Compound	Symmetry	Case	Theory	Result
tetragonal CsNaO	I4/mmm	300 K	ML-r²SCAN+rVV10	frequency below which heat is carried (90%) 239 cm-1
Y3TaO7	Pnma	at 300 K	ML-DFT (r2SCAN)	heat capacity weighted anharmonic linewidth percent of frequency 3.70